Estimates, from a fitted model

Columns: ML-estimated band gap [eV]; ML-estimated average atomic volume [Å³]; ML-estimated thermal conductivity κ [W/(m K)]
WS$_{1.88}$O$_{0.12}$ | 2.06 17.74 60
Ba$_{2}$ZnP$_{2}$ | 1.28 28.9 1.3
Al$_{0.1}$Zn$_{0.9}$Sb$_{0.1}$Te$_{0.9}$ | 1.93 28.3 2.9
Sr$_{2}$ZnO$_{2}$Ni$_{2}$Se$_{2}$ | 1.14 16.84 3.3
As3Cs5Sn (P21/c) | 0.83 41.0 0.52
BiI$_{0.16}$Br$_{0.84}$O (P4/nmm) | 2.16 21.5 0.9
Tl$_{6}$Cu$_{0.85}$Pd$_{0.15}$Te$_{2}$O$_{10}$ | 2.21 17.27 1.2
BaBeBiF | 0.79 23.5 2.5
BaLa$_{2}$Cr$_{2}$O$_{7}$ | 2.87 13.20 2.7
Sr$_{3}$P$_{1.6}$N$_{0.4}$O$_{8}$ | 5.62 13.80 1.8
Na$_{2}$HfS$_{3}$ (C2/m) | 3.13 20.9 2.1
Zr$_{0.93}$Ti$_{0.07}$S$_{3}$ | 1.87 20.4 4.3
NdK$_{3}$As$_{2}$Se$_{8}$ (C2/c) | 1.68 30.5 0.67
MgCuTe$_{2}$ | 0.80 26.9 7.7
Tb$_{2}$N$_{0.9}$P$_{0.1}$Cl$_{3}$ (Ibam) | 3.38 22.7 1.3
Rb2TaNaS4 | 3.21 29.9 0.8